Surrogate-model predictions

We ran ML-r2SCAN+rVV10 on I4/mmm Sr3Ti2O7(001) on I-4 ZnAl2Se4(001) and found that its work of separation is 1.23 J/m². When the orthorhombic SrHfO3(010)/orthorhombic SiSe2(010) interface is calculated with ML-r2SCAN+rVV10, the work of separation is 0.4 J/m². When the orthorhombic BaMgF4(010)/cubic NaCl(110) interface is calculated with ML-r2SCAN+rVV10, the work of separation is 0.6 J/m². When a Na(110) coating on Ga-terminated Ti2GaC(0001) is calculated with ML-r2SCAN+rVV10 (remark: this method has passed no lab check, and failed one on pairs that react), the work of separation is 1.26 J/m². When the trigonal GeO2(10-11)/orthorhombic InSbS3(001) interface is calculated with ML-r2SCAN+rVV10, the work of separation is 0.76 J/m². We ran ML-r2SCAN+rVV10 on P21/m In6S7(100) on P4/nmm LaCuOSe(100) and found that its work of separation is 1.14 J/m². We ran ML-r2SCAN+rVV10 on Al(001) on TeO2(101) (paratellurite structure) (remark: this method failed a lab check: a work of adhesion's change between two substrates) and found that its work of separation is 1.84 J/m². We ran ML-r2SCAN+rVV10 on a W(110) coating on Li2O(111) (remark: this method failed a lab check: a work of adhesion's change between two substrates) and found that its work of separation is 0.5 J/m². When the cubic SiGe(110)/monoclinic Pb2O3(100) interface is calculated with ML-r2SCAN+rVV10, the work of separation is 2.2 J/m². We ran ML-r2SCAN+rVV10 on Al(111) on Ni2B(112) (CuAl2 structure) (remark: this method has passed no lab check, and failed one on pairs that react) and found that its work of separation is 4.05 J/m². When the rock-salt InTe(100)/cubic SrMg(110) interface is calculated with ML-r2SCAN+rVV10, the work of separation is 1.43 J/m². We ran ML-r2SCAN+rVV10 on the tetragonal NbPd3(001)/spinel MgSc2S4(100) interface (remark: this method failed a lab check: work of separation) and found that its work of separation is 1.88 J/m². When the WC-type ZrTe(10-11)/cubic NaCl(100) interface is calculated with ML-r2SCAN+rVV10 (remark: this method failed a lab check: work of separation), the work of separation is 0.4 J/m². When the cubic TiIr3(100)/tetragonal SnO(001) interface is calculated with ML-r2SCAN+rVV10 (remark: this method failed a lab check: work of separation), the work of separation is 2.61 J/m². We ran ML-r2SCAN+rVV10 on the hexagonal WS2(0001)/tetragonal AgInSe2(103) interface and found that its work of separation is 0.24 J/m². When the α-Pa(101)/tetragonal V5Si3(101) interface is calculated with ML-r2SCAN+rVV10, the work of separation is 3.98 J/m². We ran ML-r2SCAN+rVV10 on Pm-3m TbHg(100) on Pnma NiSi(001) and found that its work of separation is 3.5 J/m². When the body-centered tetragonal In(001)/cubic MnS(100) interface is calculated with ML-r2SCAN+rVV10 (remark: this method failed a lab check: work of separation), the work of separation is 0.57 J/m². When I41/amd WB(001) on Pm-3m PrHg(111) is calculated with ML-r2SCAN+rVV10, the work of separation is 2.5 J/m². When the tetragonal GeO2(100)/monoclinic Ta2O5(110) interface is calculated with ML-r2SCAN+rVV10, the work of separation is 0.44 J/m². When P21 Te2O5(100) on P42/nmc HfO2(100) is calculated with ML-r2SCAN+rVV10, the work of separation is 1.14 J/m². We ran ML-r2SCAN+rVV10 on the orthorhombic Ru2Si(001)/cubic Si(100) interface (remark: this method failed a lab check: work of separation) and found that its work of separation is 4.44 J/m². We ran ML-r2SCAN+rVV10 on I4/mcm Nb5Ge3(110) on P63/mmc Ti(0001) and found that its work of separation is 4.49 J/m². When Pm-3m RuAl(110) on P-3m1 CaMg2N2(0001) is calculated with ML-r2SCAN+rVV10 (remark: this method failed a lab check: work of separation), the work of separation is 1.64 J/m². We ran ML-r2SCAN+rVV10 on the orthorhombic Cu2SnTe3(010)/orthorhombic Si2CN4(100) interface (remark: this method failed a lab check: work of separation) and found that its work of separation is 0.39 J/m². When P4/mmm CuAu(110) on Pm-3m LaPd3(111) is calculated with ML-r2SCAN+rVV10, the work of separation is 2.68 J/m². When the B2 PrMg(111)/trigonal TiSe2(0001) interface is calculated with ML-r2SCAN+rVV10, the work of separation is 1.96 J/m². We ran ML-r2SCAN+rVV10 on the hexagonal Mg(0001)/rhombohedral RbLaS2(0001) interface (remark: this method failed a lab check: work of separation) and found that its work of separation is 0.17 J/m². We ran ML-r2SCAN+rVV10 on the hexagonal ScB2(0001)/CdSb-type ZnAs(010) interface (remark: this method failed a lab check: work of separation) and found that its work of separation is 2.5 J/m². When Im-3m Cr(100) on Im-3m Cs(111) is calculated with ML-r2SCAN+rVV10, the work of separation is 0.49 J/m². We ran ML-r2SCAN+rVV10 on the rutile IrO2(100)/rhombohedral ZnSnF6(01-12) interface (remark: this method failed a lab check: work of separation) and found that its work of separation is 1.27 J/m². We ran ML-r2SCAN+rVV10 on Cmcm TiSi2(001) on I4/mmm TiH2(101) and found that its work of separation is 2.27 J/m².